body-centered tetragonal In(001)/SiC(100) [F-43m] stack / ML-r²SCAN+rVV10 / shortest distance across 2.2 Å
Rb2CdP2O6 (P21/c) / ML-r²SCAN+rVV10 / elastic constant (C66) 19 GPa
Pb5SnSe6 (C2/m, #12), at a temperature of 300 K / ML-r²SCAN+rVV10 / median lifetime (heat carriers) 5 ps
RbCaSbCl6 (P312) / ML-r²SCAN+rVV10 shifted to the HSE06 gap / estimated onset above band gap 0.03 eV
HgSn5Se4 (I4/mmm) / ML-r²SCAN+rVV10 / colour CIELAB (L*) 84
CuHfSrS4 (P2/m, #10) / ML-r²SCAN / interband ε2 (3 eV) 3.6
Pr2Rh3Ge (C2/m, #12) / ML-r²SCAN / absorption of a small sphere in water (700 to 1350 nm) 4.3 μm²/μm³
CsK4Br5 (Immm, #71) / ML-r²SCAN+rVV10 and r²SCAN / highest polar longitudinal frequency 163 cm-1
C14H18Cl2N2 (P1) / ML-r²SCAN + spin-orbit coupling / conduction spin splitting 0 meV
Mn4SiTe2 (I4/mmm, #139) / ML-r²SCAN+rVV10 / electron density of states mass 2.1 m_e
YbFeSn2 (Cmcm) / ML-r²SCAN / reflectance (450 nm) 50 %
Pt5Ge (P-1, #2) / ML-r²SCAN / reflectance (450 nm) 57 %
Ba2OF2 (I41/amd) / ML-r²SCAN / hole mass (along c) 6 m_e
BaAgIn (Pnma, #62) / ML-r²SCAN / interband ε2 (2 eV) 19
CsNH2CrO3 (Pbcm, #57) / ML-r²SCAN / isochoric specific heat at 298 K 0.50 J/(g K)
Cu2Sr2Ge3 (Cmcm, #63) / ML-r²SCAN / interband ε2 (1 eV) 12
InAlZn2S5 (Cmc21, #36) / ML-r²SCAN+rVV10 shifted to the HSE06 gap / onset of direct absorption at 10 per μm 4.1 eV
Rb3ScF6 (P21/c, #14) / ML-r²SCAN / distance to the next conduction band 0.6 eV
In6H10N2Se4 (Ibam) / ML-r²SCAN + spin-orbit coupling / conduction spin splitting coefficient α 0.000 eV Å
Ca2Pd7InP3 (I-4m2) / ML-r²SCAN / daylight through a 10 nm film 31 %
CsRbGeS3 (C2/m, #12) / ML-r²SCAN+rVV10 shifted to the HSE06 gap / efficiency of an ideal solar cell 0.5 μm thick by direct absorption 1 %
Ca3Ga2Ni9Pt10 (Pmc21, #26) / ML-r²SCAN / reflectance (650 nm) 63 %
Rb2YScTe4 (P2/m) / ML-r²SCAN+rVV10 shifted to the HSE06 gap / efficiency of an ideal solar cell 0.5 μm thick by direct absorption 13 %
CsBiCdTe3 (Cmcm), at 300 K / ML-r²SCAN+rVV10 / lattice thermal conductivity 0.7 W/(m K)
Sr2Cu4GeAs3 (P-4m2) / ML-r²SCAN / interband ε2 (0.5 eV) 67
Ni3P (Pnma) / ML-r²SCAN / elastic constant (C12) 177 GPa
SrMgAs3O2N5 (P21/c, #14), at a temperature of 300 K / ML-r²SCAN / lattice thermal diffusivity 1.2 mm²/s
amorphous silicon magnesium lanthanum oxynitride (Si0.63Mg0.2La0.17O0.605N0.74) / ML-r²SCAN+rVV10 (remark: a learned potential made the glass) / mean coordination of the cations 4.6
Sr3Ca2La2Sb6Au7 (P-4m2, #115) / ML-r²SCAN / transverse sound speed 1.8 km/s
Nb2Co3Ni6SbO18 (R3, #146) / ML-r²SCAN+U / transverse sound speed 4.0 km/s
KRaVO4 (Pnma, #62) / ML-r²SCAN / estimated least direct gap 4.4 eV
C6H12BrNO3 (P1, #1) / ML-r²SCAN+rVV10 / hole density of states mass 11 m_e